# Learned estimates of DFT results (not simulated directly)

CrSb(PO4)2 (P1)
functional: ML-r2SCAN+U
remark: without LO-TO splitting
top optical phonon: 1214 cm⁻¹

Sr2SiO4 (distrontium silicate) (#55)
functional: ML-r²SCAN
remark: without LO-TO splitting
top optical phonon: 722 cm⁻¹

DyCsS2 (#166)
functional: ML-r2SCAN+rVV10
remark: without LO-TO splitting
top optical phonon: 278 cm⁻¹

Al10Ni3Na7O24 (#38)
functional: ML-r²SCAN
remark: without LO-TO splitting
top optical phonon: 875 cm⁻¹